formula & space group & method & result \\
\hline
Zn10Ga16Co6Pt3 & Cm & ML-r2SCAN, quasi-harmonic to first order & αV/3 at 300 K (r2SCAN) 14.4 ppm/K \\
YMg2Co & P-1 & ML-r2SCAN, quasi-harmonic to first order & αV/3 at 300 K (r2SCAN) 15.2 ppm/K \\
Heusler Ni2MnSi & - & ML-r2SCAN meta-GGA & average linear thermal expansion coefficient at 300 K 13.0 ppm/K \\
FeTh4N4 & I4/mmm & ML-r2SCAN, quasi-harmonic to first order & αV/3 at 300 K (r2SCAN) 6.7 ppm/K \\
Na4NiGa2 & R-3m & ML-r2SCAN, quasi-harmonic to first order & αV/3 at 300 K (r2SCAN) 33.6 ppm/K \\
ZnSnN2 & Pna2_1 & ML-r2SCAN meta-GGA & average linear thermal expansion coefficient at 300 K 4.7 ppm/K \\
C2H9N5O7 & P-1 & ML-r2SCAN, quasi-harmonic to first order & αV/3 at 300 K (r2SCAN) 27.1 ppm/K \\
Ca3Zr4O4 & P-3m1 & ML-r2SCAN, quasi-harmonic to first order & αV/3 at 300 K (r2SCAN) 9.1 ppm/K \\
OAu6Al6 & Immm & ML-r2SCAN, quasi-harmonic to first order & αV/3 at 300 K (r2SCAN) 12.7 ppm/K \\
InS & P6_3/mmc & ML-r2SCAN, quasi-harmonic to first order & αV/3 at 300 K (r2SCAN) 10.5 ppm/K \\
Ti5Co4Ni & P4/mmm & ML-r2SCAN meta-GGA & average linear thermal expansion coefficient at 300 K 8.4 ppm/K \\
CuTa2O6 & Pbcn & ML-r2SCAN meta-GGA & average linear thermal expansion coefficient at 300 K 5.2 ppm/K \\
HfV5Te10 & I-4m2 & ML-r2SCAN, quasi-harmonic to first order & αV/3 at 300 K (r2SCAN) 12.4 ppm/K \\
Ac3Au3As4 & I-43d & ML-r2SCAN, quasi-harmonic to first order & αV/3 at 300 K (r2SCAN) 16.4 ppm/K \\
Sc2Ti2Se7 & C2/m & ML-r2SCAN, quasi-harmonic to first order & αV/3 at 300 K (r2SCAN) 10.5 ppm/K \\
ZnGa & C2/m & ML-r2SCAN meta-GGA & average linear thermal expansion coefficient at 300 K 23.2 ppm/K \\